VNiCl4(001) surface (space group P2/m)
functional: ML-r2SCAN+rVV10
VBM depth below vacuum: 5.9 eV

AlGe2As (space group Pmm2), (010) surface
functional: ML-r²SCAN
VBM depth below vacuum: 4.8 eV

AgRbO(001) surface (space group P4/nmm)
functional: ML-r²SCAN
VBM depth below vacuum: 2.7 eV

RbTlCdBr6(10-11) surface (space group P312)
functional: ML-r2SCAN+rVV10
VBM depth below vacuum: 6.9 eV

LiNbWO6 (space group P-421m), (001) surface
functional: ML-r²SCAN
VBM depth below vacuum: 6.9 eV

Ca2ScInO5(100) surface (space group Cmc21)
functional: ML-r2SCAN+U+rVV10
VBM depth below vacuum: 5.4 eV

LaO(SbO3) (space group Pmma), (112) surface
functional: ML-r²SCAN
VBM depth below vacuum: 6.5 eV

K2Zn2V2OS7(100) surface (space group P21)
functional: ML-r2SCAN+U+rVV10
VBM depth below vacuum: 5.6 eV

Na3Li3Nb2O8(101) surface (space group P2)
functional: ML-r²SCAN
VBM depth below vacuum: 5.4 eV

MgAsSe(100) surface (space group P21/c)
functional: ML-r²SCAN
VBM depth below vacuum: 5.1 eV

IInO3(01-12) surface (space group R32)
functional: ML-r²SCAN
VBM depth below vacuum: 5.9 eV

MgSn26O27 (space group F-43m), (110) surface
functional: ML-r²SCAN
VBM depth below vacuum: 5.0 eV

Ra2HfTiO6(211) surface (space group Fm-3m)
functional: ML-r²SCAN
VBM depth below vacuum: 5.7 eV

MgAl2GeP4(102) surface (space group I-4)
functional: ML-r2SCAN+rVV10
VBM depth below vacuum: 5.6 eV

Li3Mg2F7(001) surface (space group I4/mmm)
functional: ML-r²SCAN
VBM depth below vacuum: 8.2 eV

Bi7V8ReO32(012) surface (space group P1)
functional: ML-r2SCAN+rVV10
VBM depth below vacuum: 5.2 eV

MgBaS2(100) surface (space group P-4m2)
functional: ML-r2SCAN+rVV10
VBM depth below vacuum: 5.2 eV

AgZnGaTe3(130) surface (space group C2221)
functional: ML-r²SCAN
VBM depth below vacuum: 5.3 eV

Ag3SiS3(10-1) surface (space group P21/c)
functional: ML-r2SCAN+rVV10
VBM depth below vacuum: 5.6 eV

Sr2Ge3O8(001) surface (space group P21/c)
functional: ML-r²SCAN
VBM depth below vacuum: 5.7 eV

Tl5Te2I (space group I4/mcm), (411) surface
functional: ML-r2SCAN+rVV10
VBM depth below vacuum: 4.3 eV

WS2(0001) surface (space group P63/mmc)
functional: ML-r2SCAN+D4
VBM depth below vacuum: 5.6 eV

TlKI4(011) surface (space group P21/c)
functional: ML-r2SCAN+rVV10
VBM depth below vacuum: 6.5 eV

Zn2ZrO4(10-11) surface (space group R-3)
functional: ML-PBEsol
VBM depth below vacuum: 6.3 eV

Na8GeO3N2(1-10) surface (space group P1)
functional: ML-r²SCAN
VBM depth below vacuum: 2.4 eV

TiO4(100) surface (space group Pnma)
functional: ML-r2SCAN+rVV10
VBM depth below vacuum: 7.0 eV

Mg2MnTiN4 (space group P2/m), (001) surface
functional: ML-r²SCAN
VBM depth below vacuum: 3.8 eV

Tl2GeSe3 (space group P-1), (101) surface
functional: ML-r2SCAN+rVV10
VBM depth below vacuum: 5.0 eV

olivine-type Ca2SiS4(100) surface
functional: ML-r2SCAN+rVV10
VBM depth below vacuum: 6.0 eV

Cs2KSn2Cl7 (space group I4/mmm), (116) surface
functional: ML-r2SCAN+rVV10
VBM depth below vacuum: 4.8 eV

SrCa2ZnO4(130) surface (space group Cmcm)
functional: ML-r²SCAN
VBM depth below vacuum: 4.0 eV

ZnBeSi2N4(010) surface (space group P21)
functional: ML-r2SCAN+rVV10
VBM depth below vacuum: 5.9 eV